MgCoIrS4 [Imma], (114) surface, from the bulk band edges; ML-r2SCAN meta-GGA; ionization energy: 5.41 eV
Os2RuSi2 [C2/m]; ML-r2SCAN meta-GGA; plasma frequency: 3.92 eV
melt-quenched amorphous 20.4Al2O3-39.5SiO2-15.6Y2O3-24.5MgO (mol%); ML-r2SCAN meta-GGA (remark: a learned potential made the glass); formation energy: -3.21 eV/atom
triclinic RbHg(HF2)F4 [P-1, #2]; ML-r2SCAN meta-GGA; electron effective mass: 7.1 electron masses
hexagonal HfZr5N6 [P63/mcm, #193]; ML-r2SCAN meta-GGA; phonon-limited resistivity at 300 K: 33.4 μΩ cm
BaTiO3/LaScO3 interface on a (001) Ba0.5Pb0.5TiO3 substrate; an ML model of a dielectric-dependent hybrid + spin-orbit coupling (remark: this method failed a lab check); hole barrier from the first layer into the second: 0.24 eV
HfTi3Zn2Cu6 [P3m1]; ML-r2SCAN meta-GGA; bulk modulus: 140 GPa
Ge/GaAs0.1875P0.375Sb0.4375 interface on a (001) InP substrate; ML-HSE06 + spin-orbit coupling (remark: this method failed a lab check); electron barrier from the first layer into the second: 0.43 eV